A fitted model's guesses.

monolayer GeS on NbSe2 | ML-r2SCAN+rVV10 with HSE06 band edges (remark: this method failed a lab check) | electron Schottky barrier 2.14 eV
SrTiGeO₅ (space group C2/c) | ML-r2SCAN meta-GGA | hole effective mass mh* 2.97 m_0
Ca₂Cr₄Ni₃N₆ (space group Immm) | ML-r2SCAN meta-GGA | compression modulus 147 GPa
ScSb₃S₆(210) surface (space group Pmn2₁) | ML-r2SCAN meta-GGA | ionisation energy 5.80 eV
titanium (space group P6₃/mmc), single tin impurity atom | ML-r2SCAN meta-GGA | enthalpy of solution from the pure element -1.10 eV
LuB2 on 4H-SiC(000-1) | ML-r2SCAN meta-GGA | specific interfacial energy 1.18 J m-2
Ga₅₆Te₄₄ glass | ML-r2SCAN+D3 (remark: a learned potential made the glass) | formation energy -0.31 eV per atom
LaS on α-Ga2O3(0001) | ML-r2SCAN meta-GGA | specific interfacial energy -2.42 J m-2
Co(0001) on a KBr(110) (rock salt type) substrate | ML-r2SCAN+rVV10 (remark: this method failed a lab check) | separation work 0.52 J m-2
79TiO₂-21ZrO₂ glass (mol%) | ML-r2SCAN+rVV10 (remark: a learned potential made the glass) | density 4.30 g/cm^3
Hf₆Zn(0001) surface (space group P3̄1m) | ML-DFT-LDA | electron work function 4.41 eV
PS2F (space group Pnna), (211) surface, from the bulk band edges | ML-HSE06 hybrid DFT | ionisation energy 7.19 eV
Rb₂VFe₂F₉ (space group P1̄) | ML-HSE06 hybrid DFT | predicted bandgap 2.33 eV
BaAg₂SiSe₄ (space group I222) | ML-r2SCAN meta-GGA | high-frequency relative permittivity 6.55
In₀.₁₈₇₅Al₀.₈₁₂₅As₀.₃₁₂₅P₀.₆₈₇₅/GaP heterojunction on a (110) InP substrate | ML-HSE06 + spin-orbit coupling (remark: this method failed a lab check) | band offset VBM(In₀.₁₈₇₅Al₀.₈₁₂₅As₀.₃₁₂₅P₀.₆₈₇₅) − VBM(GaP) -0.38 eV
TaNbVRu (space group F-43m) | ML-r2SCAN meta-GGA | plasma frequency ωp 5.24 eV
Mg₀.₅₂Si₀.₄₁La₀.₀₇O₁.₀₁₅N₀.₂₈₆ glass | ML-r2SCAN meta-GGA (remark: a learned potential made the glass) | predicted gap with tail states 3.26 eV
H in Mo at 400 K | ML-r2SCAN meta-GGA | free energy of grain boundary segregation -0.94 eV
Be₃TiN₃ (space group P6₃/mmc) | ML-r2SCAN meta-GGA | formation enthalpy -1.31 eV per atom
InₓAl₁₋ₓAs (x = 0.75)/In₀.₃₇₅Al₀.₆₂₅As₀.₈₁₂₅Sb₀.₁₈₇₅ heterojunction on a (001) InAs substrate | ML-HSE06 + spin-orbit coupling (remark: this method failed a lab check) | band offset VBM(In₀.₇₅Al₀.₂₅As) − VBM(In₀.₃₇₅Al₀.₆₂₅As₀.₈₁₂₅Sb₀.₁₈₇₅) -0.09 eV
double perovskite Ba₂CdTeO₆ | ML-r2SCAN+rVV10 | CBM effective mass 0.255 m_0
AgNaHo2Zr2O8 (space group P-421m) | ML-r2SCAN meta-GGA | compression modulus 126 GPa
RuH₂Cl₆ (space group C2/c) | ML-r2SCAN+rVV10 | formation enthalpy -0.64 eV per atom
β-AlₓIn₁₋ₓGaO₃ (x = 0.5)/β-(AlₓGa₁₋ₓ)₂O₃ (x = 0.25) heterojunction on a (010) β-In₀.₂₅Ga₁.₇₅O₃ substrate | an ML model of a dielectric-dependent hybrid + spin-orbit coupling (remark: this method failed a lab check) | band offset VBM(β-Al₀.₅In₀.₅GaO₃) − VBM(β-Al₀.₅Ga₁.₅O₃) 0.09 eV
Pb(111) on MgF2(100) (rutile structure) | ML-r2SCAN+rVV10 (remark: this method failed a lab check) | separation work 0.21 J m-2
Hf₂BiAs (space group P6₃/mmc) | ML-r2SCAN meta-GGA | bulk resistivity at room temperature 35.3 micro-ohm cm
66.3SnO₂-25WO₃-8.7P₂O₅ glass (mol%) | ML-r2SCAN+rVV10 (remark: a learned potential made the glass) | formation energy -1.94 eV per atom
GaAlP2 (space group P-4m2), (001) surface | ML-r2SCAN+rVV10 | ionisation energy 5.52 eV
Be19Al4SiS25 (space group P-1) | ML-HSE06 with spin-orbit coupling | predicted bandgap 1.63 eV
Hf₂V₂Ir (space group I4/mmm) | ML-r2SCAN meta-GGA | plasma frequency ωp 3.15 eV
Ge₃₆Si₉S₅₅ glass | ML-r2SCAN+D3 (remark: a learned potential made the glass) | predicted bandgap energy with band tails omitted 1.99 eV
Al₂TeS₄(101̄) surface (space group C2/m) | ML-r2SCAN+rVV10 | surface energy σ 0.19 J m-2